ML-r2SCAN+rVV10 gives I4/mmm SrGa4(112) on R-3m NaHF2(01-12) (remark: this method failed a lab check) a work of separation of 0.35 J/m^2.
ML-r2SCAN+rVV10 gives the Pnnm CaCl2 (010)/Fd-3m Si (111) interface (remark: this method failed a lab check) a work of separation of 0.85 J/m^2.
ML-r2SCAN+rVV10 gives the Pm-3m TiTc (100)/P-3m1 SrMg2As2 (10-11) interface (remark: this method failed a lab check) a work of separation of 2.06 J/m^2.
ML-r2SCAN+rVV10 predicts that the C2/m NbTe2 (20-1)/Fm-3m TiC (100) interface (remark: this method failed a lab check) has a work of separation of 0.58 J/m^2.
ML-r2SCAN+rVV10 predicts that the R-3 BaSnF6 (01-12)/I4_1/amd ZrSiO4 (110) interface (remark: this method failed a lab check) has a work of separation of 0.94 J/m^2.
ML-r2SCAN+rVV10 gives the P4/mmm MnPd (110)/Fm-3m TiN (100) interface, fit 2 (remark: this method failed a lab check) a work of separation of 1.87 J/m^2.
ML-r2SCAN+rVV10 gives the Cmcm Ta3N5 (001)/Cmcm YBO3 (100) interface (remark: this method failed a lab check) a work of separation of 1.93 J/m^2.
ML-r2SCAN+rVV10 gives the Fm-3m Au (110)/Fm-3m CaF2 (110) interface (remark: this method failed a lab check) a work of separation of 0.55 J/m^2.